Machine-learning estimates, not calculations

ML-r2SCAN+rVV10 predicts that P4/mmm Ba$_{2}$Nb$_{5}$O$_{9}$(001) on a P6$_{3}$mc InN(11$\bar{2}$0) substrate (remark: this method failed a lab check: work of separation) has a work per unit area to separate the interface into two free surfaces of 2.02 J/m².
ML-r2SCAN+rVV10 gives P6/mmm ThNi$_{2}$(10$\bar{1}$1) on a Fd$\bar{3}$m HfW$_{2}$(110) substrate a work per unit area to separate the interface into two free surfaces of 4.23 J/m².
ML-r2SCAN+rVV10 predicts that Fm$\bar{3}$m TaC(100) on a Pm$\bar{3}$m ZrRu(100) substrate has a work per unit area to separate the interface into two free surfaces of 5.1 J/m².
ML-r2SCAN+rVV10 gives I4/mmm In(101) on a C2/m NbAs$_{2}$(001) substrate a work per unit area to separate the interface into two free surfaces of 1.96 J/m².
ML-r2SCAN+rVV10 predicts that P4/mbm V$_{3}$B$_{2}$(110) on a P4/mmm FePt(101) substrate has a work per unit area to separate the interface into two free surfaces of 4.82 J/m².
ML-r2SCAN+rVV10 predicts that Pcca BiGaO$_{3}$(100) on a R$\bar{3}$c Ga$_{2}$O$_{3}$(01$\bar{1}$2) substrate has a work per unit area to separate the interface into two free surfaces of 1.66 J/m².
ML-r2SCAN+rVV10 predicts that Pbam Ca$_{2}$SnO$_{4}$(101) on a P$\bar{4}$m2 AlGaAs$_{2}$(100) [zincblende (110)] substrate has a work per unit area to separate the interface into two free surfaces of 1.37 J/m².
ML-r2SCAN+rVV10 gives R32 Ni3Se2(10-11) on F-43m BeTe(100) (remark: this method failed a lab check: work of separation) a work per unit area to separate the interface into two free surfaces of 0.62 J/m².
ML-r2SCAN+rVV10 gives I4/mmm TaNi$_{2}$(001) on a F$\bar{4}$3m TbNiSb(110) substrate (remark: this method failed a lab check: work of separation) a work per unit area to separate the interface into two free surfaces of 2.94 J/m².
ML-r2SCAN+rVV10 predicts that R32 Ni$_{3}$S$_{2}$(01$\bar{1}$2) on a P$\bar{6}$m2 WC(11$\bar{2}$0) substrate has a work per unit area to separate the interface into two free surfaces of 3.89 J/m².
ML-r2SCAN+rVV10 predicts that La(111) deposited on TiSi$_{2}$(010) (C54 structure) (remark: this method has passed no lab check, and failed one on pairs that react) has a reversible work per unit area to separate the interface into two free surfaces of 2.83 J/m².
ML-r2SCAN+rVV10 gives Pm$\bar{3}$m YMg(100) on a F$\bar{4}$3m GaP(110) substrate (remark: this method failed a lab check: work of separation) a work per unit area to separate the interface into two free surfaces of 2.43 J/m².
ML-r2SCAN+rVV10 gives Pm-3m ScRh3(111) on P-6m2 InSe(0001) (remark: this method failed a lab check: work of separation) a work per unit area to separate the interface into two free surfaces of 1.24 J/m².
ML-r2SCAN+rVV10 predicts that Pm-3m Ca3SnO(110) on P2/c ZnWO4(010) has a work per unit area to separate the interface into two free surfaces of 1 J/m².
ML-r2SCAN+rVV10 gives Pm$\bar{3}$m Pd$_{3}$Sn(100) on a Fdd2 Y$_{3}$Ge$_{5}$(001) substrate a work per unit area to separate the interface into two free surfaces of 4.09 J/m².
ML-r2SCAN+rVV10 predicts that In(101) deposited on HfO$_{2}$(001) (baddeleyite structure) (remark: this method failed a lab check: a work of adhesion's change between two substrates) has a reversible work per unit area to separate the interface into two free surfaces of 0.66 J/m².
ML-r2SCAN+rVV10 predicts that Pm$\bar{3}$m LaB$_{6}$(111) on a P6$_{3}$/mcm Ta$_{5}$N$_{6}$(0001) substrate has a work per unit area to separate the interface into two free surfaces of 2.11 J/m².
ML-r2SCAN+rVV10 gives P$\bar{3}$m1 Sb$_{2}$Te(0001) on a Fm$\bar{3}$m La(111) substrate a work per unit area to separate the interface into two free surfaces of 1.99 J/m².
ML-r2SCAN+rVV10 gives P$\bar{3}$m1 HfTe$_{2}$(0001) on a Fm$\bar{3}$m NaBr(110) substrate (remark: this method failed a lab check: work of separation) a work per unit area to separate the interface into two free surfaces of 0.2 J/m².
ML-r2SCAN+rVV10 predicts that P6$_{3}$/mmc Ru(0001) on an I4$_{1}$md TaP(001) substrate has a work per unit area to separate the interface into two free surfaces of 5.69 J/m².
ML-r2SCAN+rVV10 gives P6/mmm LaZn$_{5}$(0001) on a P4/ncc Sr$_{3}$SiO$_{5}$(110) substrate (remark: this method failed a lab check: work of separation) a work per unit area to separate the interface into two free surfaces of 1.3 J/m².
ML-r2SCAN+rVV10 predicts that Fd-3m NdMg2(110) on Pm-3n W(110) has a work per unit area to separate the interface into two free surfaces of 3.36 J/m².
ML-r2SCAN+rVV10 predicts that P$\bar{3}$1m Ta$_{2}$N(10$\bar{1}$0) on a Pnma NdGaO$_{3}$(110) substrate (remark: this method failed a lab check: work of separation) has a work per unit area to separate the interface into two free surfaces of 2.54 J/m².
ML-r2SCAN+rVV10 gives Os(0001) on Ti2N(110) (anti-rutile structure) (remark: this method has passed no lab check, and failed one on pairs that react) a reversible work per unit area to separate the interface into two free surfaces of 4.16 J/m².